# Neural-network predictions for known or invented materials

With ML-DFT-r2SCAN, we obtain for Mg6ZnGa2SiSn4 (P2/m) a plasma energy ħω_p of 6.20 eV.

Calculations on Y4Bi2TeSe (P2/m) with ML-r²SCAN+rVV10 yield a plasma energy ħω_p of 3.76 eV.

Calculations on Sc7Ti14N12O9 (C2/m, monoclinic) with ML-DFT-r2SCAN yield a plasma energy ħω_p of 2.72 eV.

Calculations on La2Ru4Ge3P (P4mm, tetragonal) with ML-DFT-r2SCAN yield a plasma energy ħω_p of 3.77 eV.

Calculations on Pd5ZnAl2 (Pbam, orthorhombic) with ML-r²SCAN+rVV10 yield a plasma energy ħω_p of 3.70 eV.

Calculations on Zn4AuAl (I422, tetragonal) with ML-DFT-r2SCAN yield a plasma energy ħω_p of 7.24 eV.

Calculations on LaYScSb3 (P1) with ML-r²SCAN+rVV10, from the Fermi surface yield a mean plasma energy ħω_p of 1.41 eV.

With ML-DFT-r2SCAN, we obtain for Ta4Nb4Ir (I4/mmm, tetragonal) a plasma energy ħω_p of 5.40 eV.

With ML-DFT-r2SCAN, we obtain for RaNi2Zn (Pmma, orthorhombic) a plasma energy ħω_p of 3.22 eV.

With ML-DFT-r2SCAN, we obtain for Ta4FeCu (P4/mcc, tetragonal) a plasma energy ħω_p of 2.59 eV.

With ML-DFT-r2SCAN, we obtain for YCo4Zn8 (P-6m2, hexagonal) a plasma energy ħω_p of 3.68 eV.

Calculations on Sc4Ni2Pd (R-3m) with ML-DFT-r2SCAN yield a plasma energy ħω_p of 3.68 eV.